LiTi₃O₂N₂ in P2₁/m, (100)-oriented surface | ML-RPBE | adsorption energy of H by RPBE 0.22 eV
R3̄m SnSb₂Te₄(0001)/R3̄m Bi₂Se₃(0001) | ML-r²SCAN+rVV10 with HSE06 band edges | valence offset (film less substrate) 0.94 eV
Sr2Fe4RuSi3 in P4mm | ML-r2SCAN meta-GGA | plasma frequency 1.66 eV
Y2O2S in P-3m1, F on O's site | ML-HSE06 hybrid DFT (remark: further charges may be stable) | transition level above valence band (0/-1) 4.17 eV
Ca₃Ga₂P₄ in I4/mcm | ML-HSE06 hybrid DFT | electronic permittivity 8.6
IrLuO₃ in R3̄c, (101̄4)-oriented surface | ML-r2SCAN meta-GGA | ionization energy 4.69 eV
BaAl₄Sb₁₂ in Im3̄ | ML-r2SCAN meta-GGA | predicted band gap 0.34 eV
Fr₃Rb₂AtO₆ in C2/m, (010)-oriented surface | an ML model of the study of adsorption in HSE06 (starting from r²SCAN's structures) | adsorption energy of Cl by HSE06 -0.42 eV
Mo₂Pt₉Cu in P4/mmm | ML-r2SCAN meta-GGA | shear modulus 96 GPa
V₂Ga₅ on top of InGaP₂(001) | ML-r²SCAN with HSE06 band edges (remark: this method failed a lab check) | electron barrier 0.81 eV
Ba3Al2Ga2 in Immm, (013) surface | ML-r2SCAN meta-GGA | surface energy 0.55 J/m2
Y₃Ta₃NiO₁₃ in P1̄ | ML-HSE06 hybrid DFT | electronic permittivity 4.34
film of Fddd Sc₂Se₃(001) on R3m InSe(0001) | ML-r²SCAN+rVV10 (remark: this method failed a lab check) | work of separation 0.27 J/m²
ZrP₂S₆ in P4₂/m, (110)-oriented surface, from the bulk band edges | ML-r2SCAN meta-GGA | ionization energy 6.38 eV
monolayer WS₂ with an a-AlNdO₃ overlayer | ML-r²SCAN with hybrid band edges (remark: a learned potential made the glass; this method failed a lab check; 4f levels left out) | electron barrier 2.93 eV
Ga(010)/Mo-terminated Mo₂B(001) (CuAl2 structure) | ML-r²SCAN+rVV10 (remark: this method failed a lab check) | work of separation 3.60 J/m²
junction between BiAl₀.₇₅Sc₀.₂₅O₃ and KTa₀.₇₅Nb₀.₂₅O₃ (substrate: NdGaO₃(001)) | an ML model of a dielectric-dependent hybrid+SOC (remark: this method failed a lab check) | electron barrier from the first layer into the second -0.38 eV
La₂MgZnBi₂ in P3̄1m | ML-rev-vdW-DF2 | formation energy -0.62 eV/atom
amorphous Hg27Ga46S19Se8 | ML-r²SCAN+rVV10 (remark: a learned potential made the glass) | Young's modulus 48.2 GPa
Hf₄TlN₂ in Cmcm | ML-r2SCAN meta-GGA | formation energy -1.09 eV/atom
a-ZrO₂ with a Pb₃Bi overlayer | ML-r2SCAN meta-GGA (remark: a learned potential made the glass) | unrelaxed work of separation 0.24 J/m²
SrGaH5 in Pbcm | ML-r2SCAN meta-GGA | predicted band gap 3.63 eV
amorphous Sc88Lu12 oxide | ML-r2SCAN meta-GGA (remark: a learned potential made the glass) | static dielectric constant 19.5
Rb₄RhO₄ in I4/m | ML-r2SCAN meta-GGA | hole mass 23.1 m_e
Ru in P63/mmc, dilute Si solute | ML-r2SCAN meta-GGA | heat of solution from its element -0.48 eV
ZrCo₃Ga₂ in P6̄2m | ML-r2SCAN meta-GGA | mean linear thermal expansion at 300 K 11.6 ppm/K
VS₂ contact to monolayer SnS₂ | ML-r²SCAN+rVV10 with HSE06 band edges (remark: this method failed a lab check) | electron barrier 0.61 eV
B₅Ir₃ in P4/ncc, (301)-oriented surface | ML-r2SCAN meta-GGA | surface energy 1.75 J/m2
Fe₇Te₂Cl₁₀ in C2/m | ML-r²SCAN+U+rVV10 | shear modulus 11.6 GPa
junction between GaAs₀.₆₂₅Sb₀.₃₇₅ and Hg₀.₃₁₂₅Mg₀.₆₈₇₅S (substrate: Si₀.₇₅Ge₀.₂₅(001)) | ML-HSE06+SOC (remark: this method failed a lab check) | electron barrier from the first layer into the second -0.45 eV
Na2AcIO6 in Fm-3m | ML-r2SCAN meta-GGA | mean electron effective mass 0.50 m_e
YHfCu₁₀ in Pmmm | ML-r2SCAN meta-GGA | plasma frequency 4.82 eV